Approximate values from a learned model for materials that may not exist (not simulated directly):

Calculations on a tetragonal scandium phosphate (100)/tetragonal copper indium sulfide (103) junction with ML-r²SCAN+rVV10 with HSE06 band edges yield a valence band discontinuity ΔE_v (positive if higher in ScPO4) of -3.53 eV. With ML-r²SCAN+rVV10 with HSE06 band edges, we obtain for Fm-3m Mg2Sn(111) on Pn-3m Cu2O(111) a valence band discontinuity ΔE_v (positive if higher in Mg2Sn) of 1.32 eV. Calculations on a rhombohedral bismuth selenide (0001)/orthorhombic antimony trisulfide (100) junction with ML-r²SCAN+rVV10 with HSE06 band edges yield a valence band discontinuity ΔE_v (positive if higher in Bi2Se3) of -0.11 eV. With ML-r²SCAN+rVV10 with HSE06 band edges, we obtain for C2221 Y3TaO7(110) on P21/c ZrO2(11-1) a valence band discontinuity ΔE_v (positive if higher in Y3TaO7) of 0.13 eV. With ML-r²SCAN+rVV10 with HSE06 band edges, we obtain for a cubic aluminum arsenide (110)/cubic copper niobium selenide (110) junction a valence band discontinuity ΔE_v (positive if higher in AlAs) of 0.12 eV. With ML-r²SCAN+rVV10 with HSE06 band edges, we obtain for a cubic strontium chloride (111)/monoclinic Zn3Mo2O9(001) junction, coincidence cell 2 a valence band discontinuity ΔE_v (positive if higher in SrCl2) of -0.40 eV. With ML-r²SCAN+rVV10 with HSE06 band edges, we obtain for a cubic Ca3SnO(100)/rhombohedral RbLuS2(0001) junction a valence band discontinuity ΔE_v (positive if higher in Ca3SnO) of 1.94 eV. With ML-r²SCAN+rVV10 with HSE06 band edges, we obtain for a trigonal CaMg2Sb2(0001)/tetragonal barium tritelluride (001) junction a valence band discontinuity ΔE_v (positive if higher in CaMg2Sb2) of 1.32 eV. Calculations on a cubic sodium oxide (111)/cubic YAG(110) junction with ML-r²SCAN+rVV10 with HSE06 band edges yield a valence band discontinuity ΔE_v (positive if higher in Na2O) of 0.78 eV. Calculations on I-42d CuGaS2(101) on C2/c Y2MoO6(100) with ML-r²SCAN+rVV10 with HSE06 band edges yield a valence band discontinuity ΔE_v (positive if higher in CuGaS2) of 1.77 eV. Calculations on a hexagonal silicon nitride (10-10)/cubic barium stannate (100) junction, coincidence cell 3 with ML-r²SCAN+rVV10 with HSE06 band edges yield a valence band discontinuity ΔE_v (positive if higher in Si3N4) of 1.33 eV. Calculations on a monoclinic scandium vanadate (110)/cubic gadolinium oxide (110) junction, coincidence cell 2 with ML-r²SCAN+rVV10 with HSE06 band edges (remark: 4f levels left out) yield a valence band discontinuity ΔE_v (positive if higher in ScVO4) of -0.11 eV. With ML-r²SCAN+rVV10 with HSE06 band edges, we obtain for I4/mmm Na2HgO2(110) on F-43m TiCoSb(110) a valence band discontinuity ΔE_v (positive if higher in Na2HgO2) of -2.16 eV. With ML-r²SCAN+rVV10 with HSE06 band edges, we obtain for an orthorhombic germanium difluoride (100)/cubic aluminum antimonide (110) junction a valence band discontinuity ΔE_v (positive if higher in GeF2) of -2.58 eV. With ML-r²SCAN+rVV10 with HSE06 band edges, we obtain for P-3m1 SrMg2Bi2(0001) on Pm-3m CsPbF3(100) a valence band discontinuity ΔE_v (positive if higher in SrMg2Bi2) of 2.39 eV. Calculations on an orthorhombic calcium zirconate (100)/hexagonal beryllium oxide (11-20) junction with ML-r²SCAN+rVV10 with HSE06 band edges yield a valence band discontinuity ΔE_v (positive if higher in CaZrO3) of 0.15 eV. Calculations on a cubic calcium selenide (100)/monoclinic InGa3N4(010) [wurtzite (11-20)] junction with ML-r²SCAN+rVV10 with HSE06 band edges yield a valence band discontinuity ΔE_v (positive if higher in CaSe) of 0.26 eV. Calculations on I-43m Li3NbO4(100) on I-42d AgAlSe2(101) with ML-r²SCAN+rVV10 with HSE06 band edges yield a valence band discontinuity ΔE_v (positive if higher in Li3NbO4) of -2.64 eV. Calculations on a trigonal Ge2As2Te5(0001)/tetragonal tin dioxide (100) junction with ML-r²SCAN+rVV10 with HSE06 band edges yield a valence band discontinuity ΔE_v (positive if higher in Ge2As2Te5) of 3.37 eV. Calculations on a cubic beryllium selenide (110)/cubic silicon(110) junction with ML-r²SCAN+rVV10 with HSE06 band edges yield a valence band discontinuity ΔE_v (positive if higher in BeSe) of -1.36 eV. With ML-r²SCAN+rVV10 with HSE06 band edges, we obtain for a cubic SiC2N4(110)/rhombohedral zinc metatitanate (0001) junction a valence band discontinuity ΔE_v (positive if higher in SiC2N4) of -0.68 eV. Calculations on a cubic cesium bromide (110)/trigonal CaMg2Sb2(0001) junction with ML-r²SCAN+rVV10 with HSE06 band edges yield a valence band discontinuity ΔE_v (positive if higher in CsBr) of -3.68 eV. With ML-r²SCAN+rVV10 with HSE06 band edges, we obtain for P63mc AlN(11-20) on P-3m1 CaMg2N2(0001) a valence band discontinuity ΔE_v (positive if higher in AlN) of -1.11 eV. Calculations on an orthorhombic As2SO6(001)/tetragonal strontium orthotitanate (001) junction, coincidence cell 2 with ML-r²SCAN+rVV10 with HSE06 band edges yield a valence band discontinuity ΔE_v (positive if higher in As2SO6) of -1.11 eV.